Machine-learning estimates, not calculations

At the estimated HSE06 level, a Sn atom occupying a Hf site beside a Mo_Hf substitution in polar orthorhombic HfO2 shows a binding energy (Fermi level at mid-gap) of 0.12 eV.